Throughout this document, values are a machine-learned model's estimates of what the named functional would produce, not calculations or measurements. Some random noise has been added.

Density functional theory with ML-predicted HSE06 puts the incremental binding energy (separate cluster and interstitial minus the combined complex, all neutral) for a vacancy whose nearest neighbours include two Al in α-Ge after capturing the Fe_i defect at about 2.7 eV.
Next is Ba on Si's site next to F on Ge's site in zinc-blende SiGe (F-43m, an ordered alloy), where ML-predicted HSE06 puts the E_bind for neutral defects (energy cost of separating the pair) at 4.2 eV.
Based on ML-predicted HSE06, the binding energy (positive if they attract) (between neutral defects) for the Co_Ge–Ta_Ge complex in zinc-blende Si0.5Ge0.5 (modeled as an ordered alloy) is estimated at 1.7 eV.
If ML-predicted HSE06 is used for interstitial W added to the S4V cluster in diamond cubic Si (Fd-3m) (remark: all defects neutral), the resulting interstitial trapping energy is about 0.38 eV.
The table lists the ML-predicted HSE06 trap binding energy (last interstitial only, all species neutral, positive if trapped) for the complex formed when the Mo_i defect joins the vacancy-centred Ga3V cluster in Si as 2.3 eV.
ML-predicted HSE06 | the complex formed when a single Li interstitial joins a vacancy with two Si on neighbouring lattice sites in diamond-cubic Ge | neutral-interstitial binding energy | about 1.6 eV
Result for a nearest-neighbor Hf_{Si}–Zr_{i} pair in Si-I, ML-predicted HSE06 level, binding energy (neutral pair from neutral constituents, positive = bound): about 0.71 eV.
Property: binding energy (positive if they attract) (between neutral defects); system: Ca on Ge's site next to Na on Ge's site in diamond-cubic Ge (Fd-3m); ML-predicted HSE06 value: about 2.9 eV.
At the ML-predicted HSE06 level, the pairing energy (energy cost of separating the pair) for neutral pair from neutral constituents for a substitutional Zn impurity at the Ge site adjacent to a substitutional Se impurity at the Si site in zinc-blende SiGe (F-43m, alloy with ordered site occupancy) is 2.3 eV.
If you need the complex binding energy (neutral defects, positive = bound) for the Hf-Sn pair (Hf<sub>i</sub>–Sn<sub>Ge</sub>) in diamond-cubic germanium (Fd-3m, cubic), ML-predicted HSE06 gives about 0.6 eV.
For reference, the ML-predicted HSE06 pair binding energy (positive = bound) for neutral defects for the C_{i}-Ni_{i} complex in diamond cubic Si (Fd-3m) is 1.5 eV.
For the association energy (energy cost of separating the pair) for neutral defects of Y on Ge's site next to interstitial S in zinc-blende SiGe (F-43m, an ordered alloy), ML-predicted HSE06 yields about 2.7 eV.
